Estimates, from a fitted model

Each compound, then its ML-estimated fundamental band gap [electron-volts]
Mg3Te4Tl2 | 1.8
Hg0.2Zn0.8S | 2.5
cubic Ag3NbS3.88Se0.12 (space group P-43m) | 2.4
Cs1.8Rb0.2MgGe3Se8 | 2.2
Ge4H8Cl2O | 4.6
Sr2BiTaO6 | 3.0
Y0.95Lu0.05O1.4H0.2 | 5.0
Li2SrSi0.08Sn0.92Se4 | 2.3
Na2MoS4 (space group Pnma) | 2.2
BaTl2SiSe4 | 2.1
Tl2Br6Se | 2.0
cubic CdS0.48O0.52 (space group F-43m) | 1.9
Eu2MnMo2S6O | 1.0
CrPSe4 | 1.0
LuSeBr | 3.2
ZrCd3Te2Br6 | 2.3
Sn0.83In0.17Bi2Te4 | 0.25
AlAs0.65Sb0.35 | 1.7
DyZrO3 | 2.3
Nd2B6H6Se15 | 2.4
AgSmSnS4 | 1.6
K7Er3Ge4Se16 | 2.2
Ge0.31Mg0.69Te | 1.4
La2.94Y0.06Ag0.82SnS7 | 2.4